Bi in R-3m, #166, dilute-limit Si incorporation by ML-r²SCAN+rVV10 => heat of solution ΔH_sol from the pure element 1.2 eV
YRuSi2 in P21/m, #11 by ML-DFT-r2SCAN => unscreened plasma frequency 3.8 eV
Rb2Sr5ZrNp2CrO18 in P-1 by ML-DFT-r2SCAN => CBM effective mass 25 mₑ
Nb3Al4Cd8NO24 in P-1, neutral O vacancy, O-rich by ML-DFT-r2SCAN => formation energy 1.8 eV
Pnma InSbS3(001) on Pmmn CuTe(001) by ML-r²SCAN+rVV10 (remark: this method failed a lab check) => ideal work of separation (W_sep) 0.2 J/m^2
Mg2PdHfO6 in Fm-3m, #225 by ML-DFT-r2SCAN => static dielectric constant 28
Ta2Nb4AuBi in Cmcm, #63 by ML-DFT-r2SCAN => B_0 133 GPa
film of cubic HfO2(111) on SnO2(110), fit 2 by ML-r²SCAN+rVV10 with HSE06 band edges => barrier height for holes going from HfO2 to SnO2 0.4 eV
face-centered cubic Ni, dilute-limit S incorporation by ML-DFT-r2SCAN => heat of solution ΔH_sol from the pure element 0.4 eV
melt-quenched amorphous Hf0.58Si0.22Mg0.2O1.8 by ML-r²SCAN+rVV10 (remark: a learned potential made the glass) => mass density 7.0 g cm⁻³
AlGa4As4N in R3m, #160 by ML-DFT-r2SCAN => predicted band gap E_g 0.2 eV
Y7Pt2O2 in P-31m, #162 by ML-DFT-r2SCAN => formation energy per atom -1.7 eV/atom
film of InSe(0001) (P63/mmc) on BaO2(001), fit 2 by ML-r²SCAN+rVV10 with HSE06 band edges => barrier height for holes going from InSe to BaO2 0.1 eV
Ir(111)/MgGa2O4(001) by ML-r²SCAN+rVV10 (remark: this method failed a lab check) => separation work 1.0 J/m^2
Sr5Ca9Mg6Se20 in P21, #4 by ML-r²SCAN+rVV10 => effective mass (holes) 1.3 mₑ
In3Se in Pm-3n, #223, (211) slab by ML-RPBE => energy of hydrogen adsorption with the revised Perdew–Burke–Ernzerhof (RPBE) functional 0.4 eV
W2AuO in Cmcm, #63 by ML-DFT-r2SCAN => formation energy per atom -0.4 eV/atom
La7Ti2MnGaAg2S18 in R3, #146 by ML-DFT-r2SCAN (remark: without LO-TO splitting) => highest Γ-point phonon frequency 378 1/cm
SrGaVO5 in C2/c, #15 by ML-DFT-HSE06 => predicted band gap E_g 3.7 eV
CsSr3Mg6GaP8 in C2/c, #15, Sr-site K by ML-r²SCAN+rVV10 with HSE06 band edges (remark: further charges may be stable) => (0/-) level relative to the valence band maximum 0.2 eV
TiAl(110) on PbI2(0001) by ML-r²SCAN+rVV10 (remark: this method failed a lab check) => ideal work of separation (W_sep) 0.5 J/m^2
CuPd(110) on O-ended PdCoO2(0001) (delafossite structure) by ML-r²SCAN+rVV10 (remark: this method failed a lab check) => separation work 2.7 J/m^2
Ge0.90625Sn0.09375/GaAs on InP(001) by ML-HSE06 + spin-orbit coupling (remark: this method failed a lab check) => barrier height for electrons going from Ge0.90625Sn0.09375 to GaAs 0.2 eV
Be3SnAs2Se2 in P1, #1, temperature: 300 by ML-DFT-r2SCAN => isotope-pure κ_ph at T = 300 K, averaged over directions (BTE, r2SCAN) 28 W m⁻¹ K⁻¹
amorphous Ga63Ta30Al7 oxide by ML-DFT-HSE06 (remark: a learned potential made the glass) => predicted band gap (tail states included) 4.7 eV
Na2Fe2(C2O4)(CrO3)2·2H2O in C2/c, #15 by ML-r²SCAN+U+rVV10 => effective mass (holes) 7 mₑ
MgDy2O4 in Fd-3m by ML-DFT-r2SCAN (remark: without LO-TO splitting) => highest Γ-point phonon frequency 585 1/cm
Mg2PdO4 in Cmmm, #65, (041) slab by ML-DFT-r2SCAN => ionization potential (IP) 5.7 eV
Fr3Rb3H2I3Cl in P-1, #2 by ML-DFT-HSE06 => electronic part of the relative permittivity (ε_el) 2.7
F-43m CdS(110) on R-3m AgScO2(01-12) by ML-r²SCAN+rVV10 (remark: this method failed a lab check) => ideal work of separation (W_sep) 0.7 J/m^2
Y8Sc4CoPd3 in P3m1, #156 by ML-DFT-r2SCAN => unscreened plasma frequency 1.5 eV
SrAgGe in Imm2, #44, (010) slab by ML-DFT-PBEsol => WF 2.8 eV